Provenance: each value below was estimated by a machine-learned model emulating the named method, and none was calculated or measured. Some random noise has been added.

The estimated HSE06 result for the binding energy E_b for neutral pair from neutral constituents (positive = bound) of an arsenic–carbon defect pair (As_O–C_i) in anatase (TiO2) is 1.1 eV.
The estimated HSE06 number for the binding energy E_b (energy cost of separating the pair) for neutral defects of a vanadium-on-Y substitution neighboring interstitial Au in cubic Y₂O₃ (Ia3̄, #206) is 4.4 eV.
Estimated HSE06 predicts the association energy for neutral defects (energy released on pairing) for interstitial Au adjacent to the C self-interstitial in 3C-SiC to be 1.37 eV.
The estimated HSE06 number for the binding energy (positive if they attract) (between neutral defects) of a defect pair of a Ba-for-In substitution and a Cd-for-In substitution in InP is 0.5 eV.
The estimated HSE06 association energy for neutral pair from neutral constituents (> 0 is attractive) for the F-Te pair (Fᵢ–Te(O)) in α-quartz germanium(IV) oxide is 0.7 eV.
With estimated HSE06, the E_bind (isolated defects minus complex) for neutral pair from neutral constituents for molybdenum in an interstitial position complexed with palladium at the zinc position in cubic ZnS is 3.0 eV.
Within the estimated HSE06 approximation, the binding energy E$_b$ (neutral defects, positive = bound) for a pair made of substitutional Ru on the Ga site and a missing In atom (RuGa–VIn) in CuAu-I ordered InGaAs$_2$ (ordered alloy structure) takes the value 0.6 eV.
Method: estimated HSE06; property: pair binding energy; structure: 1L MoTe<sub>2</sub> with iron occupying one Te site sitting right next to a single Te vacancy (remark: all defects neutral); value: 0.32 eV.
The estimated HSE06 value of the binding energy (positive if they attract) (between neutral defects) for a pair made of interstitial boron and an iron substitutional on silicon in quartz (silicon(IV) oxide) (P3_221, trigonal) is about 8.3 eV.
Note on a Ga vacancy neighboring interstitial Ni in GaAs: pairing energy (neutral pair from neutral constituents, > 0 is attractive) with estimated HSE06 is about 3.5 eV.
For reference, the estimated HSE06 binding energy (positive if they attract) (between neutral defects) for the vacancy-zirconium pair (V_Hf–Zr_Si) in hafnon (HfSiO4) is 3.0 eV.
In estimated HSE06, the pairing energy (neutral defects, positive means attraction) associated with the complex formed by C substituting for O and Na substituting for Sr in antiferrodistortive SrTiO3 is 0.0 eV.
For reference, the estimated HSE06 complex binding energy (isolated defects minus complex) for neutral defects for the Wᵢ-As_O complex in rutile SnO₂ is 2.0 eV.
